Surrogate-model predictions

OsB2(110) covered by Sb(0001) / ML-r2SCAN+rVV10 (remark: this method has passed no lab check, and failed one on pairs that react) / ideal work of separation (W_sep): 1.24 J/m²